Output of a DFT surrogate for materials that may not exist (not calculations):

1. ScBiI6 (space group C2): ML-HSE06 predicted band gap E_g 3.10 eV
2. Tl2WO6 (space group P42/mnm), (101) surface: ML-r²SCAN ionization potential (IP) 7.01 eV
3. amorphous Y52Te48 oxide: ML-r²SCAN+rVV10 (remark: a learned potential made the glass) formation energy per atom (E_form) -2.49 eV/atom
4. Y3Ta3Sn6N14(111) slab (space group P4_2/m), from the bulk band edges: ML-r²SCAN ionization potential (IP) 4.18 eV
5. film of Tm0.7Sc0.3O1.09N0.27 on Ge: ML-r²SCAN with hybrid band edges (remark: a learned potential made the glass; this method failed a lab check; 4f levels left out) ΔE_c (insulator relative to the semiconductor) 2.26 eV
6. Ti (space group P6_3/mmc), Mo as a dilute alloying solute: ML-r²SCAN solution energy E_sol (elemental solute reference) 0.59 eV
7. Ca3PbS4 (space group C2/m), sulfur antisite on the lead site (S_Pb), at the chemical potential limit most favorable to the defect: ML-r²SCAN+rVV10 with HSE06 band edges (remark: further charges may be stable) E_form (E_F at midgap) 1.50 eV
8. FeSi15H14(1-11) slab (space group P1): ML-r²SCAN E_surf 0.54 J m⁻²
9. Ba2GdMoO6 (space group C2/m): ML-r²SCAN+U (remark: without LO-TO splitting) highest phonon wavenumber at q = 0 (without LO–TO splitting) 793 cm^-1
10. film of Mg0.6Hf0.4O1.4 on GaN: ML-r²SCAN with hybrid band edges (remark: a learned potential made the glass; this method failed a lab check) ΔE_c (insulator relative to the semiconductor) 1.58 eV
11. SnSe monolayer in contact with Mo(110): ML-r²SCAN+rVV10 work of separation without relaxation 3.83 J m⁻²
12. Ba3I4Cl2 (space group P1): ML-r²SCAN+rVV10 E_f -2.42 eV/atom